Rough figures, taken from calculations and perturbed at random.

For reference, the approximate HSE06 binding energy (positive means attraction) for neutral defects for a carbon–tin defect pair (C_{Ge}–Sn_{Ge}) in diamond-cubic germanium (Fd3̄m) is 0.3 eV.
For a boron–carbon defect pair (B_{Si}–C_{O}) in alpha-quartz silicon dioxide (P3₂21) (remark: B_Si–C_O(+3) may not be converged; the host may rearrange around B_Si–C_O(+3)), approximate r²SCAN gives the transition level ε(+/3+) measured from the VBM as 0.46 eV.
Estimated partitioning energy (bulk AlAs minus bulk GaAs) for Cd incorporated on Al or Ga sites at the AlAs/GaAs(001) heterojunction interface (1.56×10¹⁴ per cm²) (approximate HSE06): 0.04 eV.
The barrier to migration along the (0 0 1) plane that approximate r²SCAN assigns to interstitial bromine diffusion in bulk 2H-molybdenum(IV) sulfide (singly negative) (remark: r2SCAN's barrier changed by -0.31 eV from the smaller supercell to the larger, so it may not be converged in the cell's size) is 1.20 eV.
Our approximate r²SCAN estimate of the binding energy (positive means attraction) for O_{N}⁺ + Si_{N}⁻ ⇌ (O_{N}-Si_{N})⁰ for an oxygen–silicon defect pair (O_{N}–Si_{N}) in beta-trisilicon tetranitride is about 0.84 eV.
The approximate r²SCAN prediction for the energy of segregation to the interface from within GaSb of Se in place of Sb at the interface of InAs on GaSb(001) (1.33×10¹⁴ per cm²) is about -0.25 eV.
